Estimates for ideal, clean interfaces

Q: What does surrogate r²SCAN+rVV10 give for hexagonal Ru (0001) on top of tetragonal LiOH (001) (remark: this method failed a lab check: work of separation)?
A: The work of separation W_sep is 0.47 J/m^2.

Q: What does surrogate r²SCAN+rVV10 give for orthorhombic SrRuO3 (010) on top of orthorhombic Bi2SiO5 (100) (remark: this method failed a lab check: work of separation)?
A: The work of separation W_sep is 2.11 J/m^2.

Q: What does surrogate r²SCAN+rVV10 give for tetragonal PtS (001) on top of vacancy-ordered double perovskite Cs2ZrCl6 (100)?
A: The work of separation W_sep is 0.22 J/m^2.

Task: estimate the surrogate r²SCAN+rVV10 result for tetragonal Sn (110) on top of cubic TaIr3 (111).
Answer: work of separation W_sep 2.97 J/m^2